In place of calculations or measurements, all entries below give a machine-learned model's estimate of what the named method would yield. Some random noise has been added.

[ML-predicted r2SCAN] The segregation energy for a single Pd interstitial where amorphous Si0.7Ge0.3O2 meets Si(001) (remark: an idealized interface; a learned potential made the glass) is -1.78 eV.
The ML-predicted r2SCAN number for the segregation energy (final minus initial energy as the dopant leaves the semiconductor interior for the best interface site) of one C atom in place of a host Si atom at the boundary between Si(110) and a film of YIn3 (remark: an idealized interface) is -0.8 eV.
Within ML-predicted r2SCAN, the solute segregation energy (energy with the dopant at its preferred interface site less that with it in the semiconductor) for an interface between Au5Sn (relaxed from COD 1510571) and SiGe(110) containing Zn at a site normally held by Si (remark: an idealized interface) comes to -0.7 eV.
Our ML-predicted r2SCAN estimate of the segregation energy per atom (most stable interface position minus a position inside the semiconductor) for Ga on a host lattice site in the interfacial region of Co/SiGe(110) (remark: an idealized interface) is about -0.2 eV.
For a system consisting of O at an interstitial site at the interface of Ge(111) with an overlayer of Zr2Rh (remark: an idealized interface), the ML-predicted r2SCAN segregation energy (dopant energy at the best interface site minus that inside the semiconductor) is about -2.60 eV.
When an interstitial Co atom sitting between the Zr5Si3 (Mn5Si3 type) film and the Si(111) surface (remark: an idealized interface) is treated with ML-predicted r2SCAN, the dopant segregation energy is -2.7 eV.
The ML-predicted r2SCAN result for the segregation energy per dopant atom of the HfGe (FeB type)/Si(111) heterointerface hosting Se occupying one Si site (remark: an idealized interface) is -2.2 eV.
